Surrogate-model predictions

ML-r²SCAN+rVV10 run on Cmcm CaTi2O4(001) on I4/mcm Ta2Si(112) finished: work of separation per unit area = 2.5 J/m2